However they are worded, all statements below give machine-learned estimates of the named method's results, not calculations or measurements. Some random noise has been added.

At the ML-r2SCAN level, the segregation energy (final minus initial energy as the dopant leaves the semiconductor interior for the best interface site) for an interface between amorphous Ga2O3 and Si(001) containing B on a host lattice site (remark: an idealized interface; a learned potential made the glass) is about 0.2 eV.
For reference, the ML-r2SCAN minimum segregation energy (interface minus semiconductor interior, at the most favourable site) for one Ga atom in place of a host Si atom in the interfacial region of YRh2/SiGe(001) (remark: an idealized interface) is -0.67 eV.
For the interfacial segregation energy of a single Sb atom replacing Ge at the interface that Ge(001) forms with PdCu (remark: an idealized interface), ML-r2SCAN yields -1.4 eV.
The segregation energy (minimum dopant energy over interface sites minus its energy within the semiconductor) obtained with ML-r2SCAN for the Y3Si5/Ge(001) heterointerface hosting a single Li interstitial (remark: an idealized interface) is -0.53 eV.
ML-r2SCAN predicts the best-site segregation energy (interface minus semiconductor interior) for the Sc interstitial in the interfacial region of Zr2Si (relaxed from COD 2310931)/SiGe(110) (remark: an idealized interface) to be -2.1 eV.
In ML-r2SCAN, the interfacial segregation energy (energy at the preferred interface site, taking the semiconductor interior as zero) associated with the amorphous TaYO4/Si(001) heterointerface hosting the Al_i defect (remark: an idealized interface; a learned potential made the glass) is -2.3 eV.
For the N-on-Si substitution at the interface that SiGe(001) forms with EuSi2 (ThSi2 type) (remark: an idealized interface), the ML-r2SCAN dopant segregation energy (positive if the dopant prefers the semiconductor interior to every interface site) is -1.4 eV.
Based on ML-r2SCAN, the dopant segregation energy (best interface site relative to the semiconductor interior, negative if the interface is preferred) for the PdSi/Ge(111) interface with a substitutional Sb atom (remark: an idealized interface) is estimated at -1.00 eV.
Result for the B-on-Si substitution at the Ni2In3 (relaxed from COD 1538148)/Si(001) interface (remark: an idealized interface), ML-r2SCAN level, interface segregation energy: -0.12 eV.
For a system consisting of the Te-on-Si substitution placed at the Ta-on-SiGe(110) interface (remark: an idealized interface), the ML-r2SCAN interface segregation energy (lowest-energy interface site minus semiconductor bulk site) is about -1.96 eV.
ML-r2SCAN segregation energy (dopant energy at the best interface site minus that inside the semiconductor) for TaGe2 on Si(001) with a single H interstitial at the interface (remark: an idealized interface): about -0.9 eV.
For the Mo2C/Si(110) heterointerface hosting a single Ge atom replacing Si (remark: an idealized interface), ML-r2SCAN gives the dopant segregation energy (best interface site relative to the semiconductor interior, negative if the interface is preferred) as -0.36 eV.
The best-site segregation energy (interface minus semiconductor interior) for substitutional Zn on the Si site at the boundary between Si(001) and a film of PtGe (MnP type) (remark: an idealized interface), according to ML-r2SCAN, is -1.77 eV.
Density functional theory with ML-r2SCAN puts the segregation energy per dopant atom for the F interstitial at the interface of amorphous In0.9P0.1O1.6 on Si(001) (remark: an idealized interface; a learned potential made the glass) at -2.7 eV.
For the segregation energy (dopant energy at the best interface site minus that inside the semiconductor) for a single Mo interstitial in the interfacial region of YGe/Si(111) (remark: an idealized interface), the ML-r2SCAN value is -1.1 eV.
In ML-r2SCAN, the segregation energy (final minus initial energy as the dopant leaves the semiconductor interior for the best interface site) associated with the F_i defect at the interface of Si(001) with an overlayer of amorphous Mg0.8Al0.2O1.1 (remark: an idealized interface; a learned potential made the glass) is -2.1 eV.
